Estimates, from a fitted model

For each compound: ML-estimated volume per atom V₀ [Å³ per atom]; ML-estimated elastic modulus [GPa]; ML-estimated coefficient of thermal conductivity [W/(m K)]; ML-estimated Debye temperature [K]; ML-estimated highest optical mode frequency [THz]
In₅P₄H₆O₂₀: 10.8 106 3.90 433 75
GdCeAu2: 24 71 12.5 159 4.0
rhombohedral K₃Fe(OH)₆ [No. 167]: 11.5 40.9 1.82 349 79
RbSSeFO₅: 15.9 30.9 1.00 243 36
Si₀.₅₃Ge₀.₄₇: 21 144 96 474 14
Cs₂Ir₆BS₁₉: 21 66 5.1 227 19
K₀.₉₉Cs₀.₀₁I: 44 14.5 2.26 128 3.1
LiYbTe₂: 28 48.5 1.29 179 6.2
OBr: 22 14.8 2.15 139 22
Li₇Cd₃Si₃SbO₁₅: 11.1 111 2.61 477 28
LiCdNO₄: 11.6 51 1.69 319 40
K2La4Na2O13Ta2: 15.7 108 1.42 357 23
Y₆RhBi₂: 28 77 2.14 206 5.1
Ca₅Ge₆Rh₆: 19.5 111 8.3 289 8.3
MgNdRh: 22 69 12.7 217 7.6
Sr₃LiCuAsO₇: 13.5 112 1.82 393 26